compound  space group  theory  remark  predicted dE_g/d ln V [eV]
Sr2SnSe2S2  Cm  ML-r2SCAN+rVV10  -  0.1
Cs2SnTe3  Pbca  ML-r²SCAN  -  0.5
BiP3SeS6  Cm  ML-r2SCAN+rVV10  -  1.2
BaMn4Te5  Immm  ML-r2SCAN+rVV10  -  3.2
YAs3Se6  P21/m  ML-r2SCAN+rVV10  -  -0.6
Sr6CoO8  Fm-3m  ML-r2SCAN+U  -  1.1
MgIn2F8  C2/m  ML-r2SCAN+U  -  -3.8
Na2BeZnB6H24  Cmcm  ML-r²SCAN  -  1.9
Mg10NbV5O16  Cm  ML-r2SCAN+U  -  -2.8
P3H6N2F9  C2/c  ML-r2SCAN+rVV10  -  -0.2
Cd2(OH)3F  Pnma  ML-r²SCAN  -  -0.9
Ge7Se10  R32  ML-r2SCAN+rVV10  -  2.2
K2TiF5  Pnma  ML-r2SCAN+U  -  0.2
CH7F5O4Zr  Pnma  ML-r2SCAN+rVV10  -  0.2
Li2Ti3Ag4Se3O18  P-1  ML-r²SCAN  -  2.1
Al3In2BiSe9  Ama2  ML-r2SCAN+rVV10  -  0.5
Cs2LaNdSe6  C2/m  ML-r2SCAN+rVV10  4f levels left out  1.6
InGa7F12  P-1  ML-r²SCAN  -  2.7
RbGaSe3  P2_1/c  ML-r2SCAN+rVV10  -  0.2
Hf2Pd2AlSb  I-42d  ML-r²SCAN  -  -1.1
C19H16N2  P1  ML-r²SCAN  -  0.9
olivine-type NaLuSiO4  -  ML-r²SCAN  -  -5.0
CoTe2O5  Pnma  ML-r2SCAN+U  -  2.2
Rb2CO3  P2_1/c  ML-r²SCAN  -  -5.5
Cs2N3O8(NO3)  P6_3  ML-r²SCAN  -  0.0
CaSn3O4  P4/mmm  ML-r2SCAN+rVV10  -  4.5
SrLaAuS3  Cmcm  ML-r²SCAN  -  -1.8
C6H6NO6As  P2_1  ML-r2SCAN+rVV10  -  1.6
V4Zn7Si8Se7S8  P-1  ML-r²SCAN  -  0.4
C4H8CuO7  P-1  ML-r2SCAN+U+rVV10  -  0.3
Zr2O(PO4)2  Cmce  ML-r²SCAN  -  -5.0
(Os8H14N2)I2  P-1  ML-r2SCAN+rVV10  -  0.5